Surrogate-model predictions

Task: estimate the ML-predicted r²SCAN+rVV10 result for Rh(111) deposited on 4H-type SiC(11−20) (remark: this method failed its lab check).
Answer: work of separation 3.8 J/m²

Task: estimate the ML-predicted r²SCAN+rVV10 result for Tl(0001) [P63/mmc]/BaF2(111) [Fm-3m] (remark: this method failed a lab check: work of separation).
Answer: work of separation 0.3 J/m²

Q: What does ML-predicted r²SCAN+rVV10 give for Nb5N6(0001) [P63/mcm]/AuZn(100) [Pm-3m]?
A: The work of separation is 2.2 J/m².

Q: What does ML-predicted r²SCAN+rVV10 give for C2/m TaSb2(10-1) on Fd-3m YRh2(111)?
A: The work of separation is 2.4 J/m².

Q: What does ML-predicted r²SCAN+rVV10 give for LaBi(100) [Fm-3m]/PmPo(100) [Fm-3m]?
A: The work of separation is 1.4 J/m².

Task: estimate the ML-predicted r²SCAN+rVV10 result for CoGa(110) [Pm-3m]/SrHfO3(001) [Pnma] (remark: this method failed a lab check: work of separation).
Answer: work of separation 1.3 J/m²

Task: estimate the ML-predicted r²SCAN+rVV10 result for BaO2(110) [I4/mmm]/Na3As(0001) [P63/mmc].
Answer: work of separation 0.6 J/m²

Q: What does ML-predicted r²SCAN+rVV10 give for TiSi2(010) [Fddd]/Ca3BN3(110) [P4/mmm] (remark: this method failed a lab check: work of separation)?
A: The work of separation is 1.8 J/m².

Task: estimate the ML-predicted r²SCAN+rVV10 result for Mo2N(001) [I41/amd]/BaSe(100) [Fm-3m] (remark: this method failed a lab check: work of separation).
Answer: work of separation 0.8 J/m²

Task: estimate the ML-predicted r²SCAN+rVV10 result for Pm-3m Pd3Sn(100) on C2/m Al2O3(100) (remark: this method failed a lab check: work of separation).
Answer: work of separation 1 J/m²

Task: estimate the ML-predicted r²SCAN+rVV10 result for NiB(010) [Cmcm]/LaNi2(110) [Fd-3m].
Answer: work of separation 3.3 J/m²

Task: estimate the ML-predicted r²SCAN+rVV10 result for CaAg(001) [Cmcm]/TbMg(100) [Pm-3m].
Answer: work of separation 1.7 J/m²

Task: estimate the ML-predicted r²SCAN+rVV10 result for Fm-3m Ca(100) on P4132 Nb3Al2C(110).
Answer: work of separation 2.1 J/m²

Q: What does ML-predicted r²SCAN+rVV10 give for Nb2GaC(0001) [P63/mmc]/Ag2BaSnS4(100) [I222] (remark: this method failed a lab check: work of separation)?
A: The work of separation is 2.8 J/m².

Q: What does ML-predicted r²SCAN+rVV10 give for Ho(0001) [P63/mmc]/ZrO2(001) [P42/nmc] (remark: this method failed a lab check: work of separation)?
A: The work of separation is 2.2 J/m².

Q: What does ML-predicted r²SCAN+rVV10 give for Ta5B6(010) [Cmmm]/Nb3Al2C(100) [P4132]?
A: The work of separation is 4.8 J/m².